# Estimates from a network trained on simulations for known or invented materials (not calculations)

With ML-r²SCAN with HSE06 band edges, we obtain for vanadium on the Ga site in Ga2O3 (C2/m) (in the growth that favours it most) (remark: further charges may be stable) a formation energy with the Fermi level at midgap of -0.30 eV.
Calculations on Br on the S site (Br_S) in AlGeS (Cmcm) (in the growth that favours it most) with ML-r²SCAN+rVV10 with HSE06 band edges (remark: further charges may be stable) yield a formation energy with the Fermi level at midgap of 1.22 eV.
With ML-r²SCAN with HSE06 band edges, we obtain for a N self-interstitial (N_i) in C6H7N3 (P21/c) (in the growth that favours it most) (remark: further charges may be stable) a formation energy with the Fermi level at midgap of 2.86 eV.
Calculations on Mg at an interstitial site (Mg_i) in ordered Ge0.5Si0.5O2 (P3121) with an ML model of the study of a defect (r²SCAN, against HSE06's band edges) (remark: further charges may be stable) yield a formation energy of the defect with the Fermi level at mid-gap, under growth conditions that favour it of 1.54 eV.
With an ML model of the study of a defect (r²SCAN+rVV10, against HSE06's band edges), we obtain for Dy on the Ca site (Dy_Ca) in CaGeTe2 (Pm) (remark: further charges may be stable) a formation energy of the defect with the Fermi level at mid-gap, under growth conditions that favour it of 0.30 eV.
Calculations on Ni on Zn's site in Ag2ZnSiS4 (Pmn21) (in the growth that favours it most) with ML-r²SCAN with HSE06 band edges (remark: further charges may be stable) yield a formation energy with the Fermi level at midgap of 0.20 eV.
With an ML model of the study of a defect (r²SCAN+rVV10, against HSE06's band edges), we obtain for B at an interstitial site (B_i) in SnMgCu2Te4 (I-42m) (remark: further charges may be stable) a formation energy of the defect with the Fermi level at mid-gap, under growth conditions that favour it of 3.36 eV.
Calculations on interstitial H in Hg2Ge2AsP3 (C2) with an ML model of the study of a defect (r²SCAN, against HSE06's band edges) (remark: further charges may be stable) yield a formation energy of the defect with the Fermi level at mid-gap, under growth conditions that favour it of 1.01 eV.
Calculations on Zr on La's site in BaLa2In2O7 (P-1) (in the growth that favours it most) with ML-r²SCAN with HSE06 band edges (remark: further charges may be stable) yield a formation energy with the Fermi level at midgap of 0.77 eV.
With an ML model of the study of a defect (r²SCAN, against HSE06's band edges), we obtain for Mg on the Sc site (Mg_Sc) in ordered Ga0.75Sc0.25N (Pm) (remark: further charges may be stable) a formation energy of the defect with the Fermi level at mid-gap, under growth conditions that favour it of 0.04 eV.
With ML-r²SCAN+rVV10 with HSE06 band edges, we obtain for Li on the Hg site (Li_Hg) in HgSe (P3221) (in the growth that favours it most) (remark: further charges may be stable) a formation energy with the Fermi level at midgap of 0.32 eV.
With ML-r²SCAN+rVV10 with HSE06 band edges, we obtain for a Ga-on-Al antisite defect (Ga_Al) in AlGaCa2Se5 (Cmc21) (in the growth that favours it most) (remark: further charges may be stable) a formation energy with the Fermi level at midgap of 0.13 eV.